Estimated by a model fitted to DFT

We ran ML-DFT-HSE06 on C on Hf's site next to Ca on Hf's site in HfO2 (Pca21) (remark: shallow levels aren't counted) and found that its (-6/-7) transition level above the valence band is 5.99 eV.